# ML estimates (not first-principles results)

crystal & symmetry & method & result \\
\hline
Na3LaO3 & Pm-3m & ML-r2SCAN & elastic shear modulus 43.8 GPa \\
YGa2P3 & No. 216 & ML-r2SCAN+rVV10 & formation enthalpy -0.59 eV atom⁻¹ \\